These calculated values have been blurred a little, so none is exact.

The approximate hybrid DFT (HSE06) functional places the transition level (3+/+) above Ev for a defect pair of F on the N site and S on the N site (F_{N}–S_{N}) in wurtzite GaN at about 1.95 eV.
If approximate r2SCAN (Ansatz, unrelaxed) is used for As for Si in plane 2 (site 7, with 2 Ti and 4 Si as neighbours) at a contact of amorphous Ti0.50Si0.50 on Si, wide sample 1, the resulting shift in the Schottky barrier for electrons is -0.16 eV.
Applied to the Mo–vacancy pair moving on the Ta sublattice in TaN (P-6m2, no. 187, WC-type), approximate DFT (r2SCAN) gives the E_mig within the (0 0 1) plane as about 4.0 eV.
The approximate hybrid DFT (HSE06) number for the partition energy ΔE_part (Si0.5Ge0.5 − Si) of a substitutional Mg impurity (Ge or Si site) at the Si0.5Ge0.5-on-Si(111) interface (sheet concentration of 1.95×10¹⁴ atoms/cm²) (remark: the alloy is an ordered stand-in) is -0.77 eV.
Based on approximate r2SCAN+rVV10 with HSE06 band edges, the n-type barrier height for In(101) on Al2O3(100) (β-gallia structure) is estimated at 2.31 eV.
Note that the approximate r2SCAN (VASP, relaxed) shift in the Schottky barrier for electrons for In_Si at the a-Ni0.50(Si,Ge)0.50/Si0.5Ge0.5 contact (sample 1, plane 2, site 2, neighbours: 2 Ge, 2 Si) is about 0.44 eV.
For diffusion of interstitial As in HfO2 (Pca21, no. 29, polar orthorhombic, 1- charge state), the activation barrier for migration along the (0 1 0) plane (upper bound) at the approximate DFT (r2SCAN) level of theory is 0.91 eV.
The association energy (> 0 is attractive) for neutral defects that approximate hybrid DFT (HSE06) assigns to a defect pair of In on the Sn site and Zn on the Sn site (In_{Sn}–Zn_{Sn}) in rutile SnO2 (remark: the host may rearrange around In_Sn–Zn_Sn(0)) is 1.66 eV.
We consider a defect pair of In on the Zn site and N on the O site (In_{Zn}–N_{O}) in wurtzite ZnO, for which the approximate hybrid DFT (HSE06) donor level (+/0) above Ev is about 0.05 eV.
In the approximate hybrid DFT (HSE06) description of N on the O site (N_{O}) in monoclinic HfO2 (P21/c, no. 14), the transition level (2+/-) below Ec is about 3.53 eV.
For a defect pair of C on the As site and H in an interstitial position (C_{As}–H_{i}) in zinc-blende GaAs, the association energy (> 0 is attractive) for C_{As} (q = -1) + H_{i} (q = +1) ⇌ (C_{As}-H_{i}) (q = 0) expected from approximate DFT (r2SCAN) is about 1.7 eV.
Applied to As- or P-site S at the In0.5Al0.5As-on-InP(001) interface (sheet concentration of 1.43×10¹⁴ atoms/cm²), approximate DFT (r2SCAN) gives the E(P site, bulk InP) − E(main interface site) as about 0.00 eV.
Note that the approximate hybrid DFT (HSE06) metastable triple acceptor level (2-/3-) below Ec for F on O's site next to interstitial O in HfO2 (Pca21) (remark: the host may rearrange around F_O–O_i(-3)) is about 0.9 eV.
The approximate r2SCAN+rVV10 with HSE06 band edges number for the conduction-band edge of phosphorene above that of PdSe2 of phosphorene on PdSe2 is 0.06 eV.
Approximate hybrid DFT (HSE06) puts the association energy (> 0 is attractive) for neutral defects for Ga on Si's site next to interstitial Fe in diamond cubic Si (Fd-3m) at 0.97 eV.
In this work, the valence-band edge of CdS0.9375Se0.0625 above that of Hg0.625Cd0.375S for CdS0.9375Se0.0625/Hg0.625Cd0.375S on InP(001) at the approximate HSE06 + spin-orbit coupling level is -0.56 eV.
For SrSnO3/CaZrO3 on PrScO3(001), the approximate dielectric-dependent hybrid + spin-orbit coupling valence-band edge of SrSnO3 above that of CaZrO3 is about -0.2 eV.
